Estimates, from a fitted model

Table. ML-estimated melting point T_m [kelvins].
ErGa<sub>0.0835</sub>Si<sub>1.5865</sub> [P6/mmm, no. 191] | 1700
VB3 [R-3m] | 2600
IrFe<sub>2</sub> | 1800
Al<sub>2</sub>ZnSi<sub>2</sub>O<sub>8</sub> | 1800
B<sub>0.93</sub>As<sub>0.07</sub> | 2100
CaAs<sub>4</sub>O<sub>11</sub> | 1200
Pr<sub>26</sub>Os<sub>8</sub>In<sub>9</sub> | 1200
I6Rb3Tb | 930
NiSbRh2 | 1600
Ge<sub>2</sub>Cl<sub>2</sub>O<sub>3</sub> [R-3, no. 148] | 620
W0.94Ta0.06O2.971 | 1600
DyAl<sub>6</sub>Fe<sub>6</sub> | 1600
F4Mo | 660
Na<sub>7</sub>BrN<sub>2</sub> | 930
CrPtO [P63/mmc] | 1800
NaErF<sub>4</sub> | 1200